Every entry in this file is a machine-learned estimate of what the listed functional would return, not a calculated or measured result. Some random noise has been added.

For O at an interstitial site as a nearest neighbour of an extra Li atom between lattice sites in SiGe, ordered as zinc blende (the real alloy is random), the binding energy (energy released when two neutral defects form a neutral pair) at the ML-estimated HSE06 level of theory is 0.9 eV.
System: a complex of the P_Mg substitutional defect and a single Bi atom replacing O at nearest-neighbour separation in MgO (Fm-3m) (remark: all defects neutral); functional: ML-estimated HSE06; pairwise binding energy: 5.8 eV.
For the In_Si substitutional defect where Y2In meets Si(111) (remark: an idealized interface), the segregation energy (negative when the best interface site is more stable than a site inside the semiconductor) expected from ML-estimated r2SCAN is about -1.9 eV.
In the ML-estimated r2SCAN description of an interstitial Al atom where amorphous Ti0.6Zn0.4O1.6 meets SiGe(001) (remark: an idealized interface; a learned potential made the glass), the minimum segregation energy (interface minus semiconductor interior, at the most favourable site) is -4.7 eV.
Note that the ML-estimated r2SCAN+rVV10 relaxed interfacial work of separation for the Rh(111)/rock salt-type VN(001) interface with F at 10.9 atoms per nm² (remark: this method has passed no lab check, and failed one on pairs that react) is about 1.0 J/m2.
System: substitutional Si on the S site adjacent to an adsorbed Sc atom in monolayer WS2; functional: ML-estimated HSE06; neutral-pair binding energy: about 2.95 eV.
The table lists the ML-estimated r2SCAN+rVV10 relaxed separation energy per unit area for Al3Sc(111) on NbB(010) (CrB structure) with an amount of C equivalent to 1.00 ML between them (remark: this method has passed no lab check, and failed one on pairs that react) as 3.1 J/m2.
Within ML-estimated r2SCAN, the solute segregation energy (energy with the dopant at its preferred interface site less that with it in the semiconductor) for the Sc5Sn3/Si(001) interface with one O atom in an interstitial position (remark: an idealized interface) comes to -1.0 eV.
We report the ML-estimated HSE06 binding energy (neutral pair relative to its separate neutral parts, positive if bound) for the first-neighbour pair formed by substitutional Sn on the Hf site and the V_Hf defect in monoclinic HfO2 as -0.51 eV.
ML-estimated r2SCAN predicts the segregation energy (final minus initial energy as the dopant leaves the semiconductor interior for the best interface site) for Sb on the Si sublattice at the boundary between SiGe(110) and a film of Gd3Si5 (remark: an idealized interface) to be -1.8 eV.
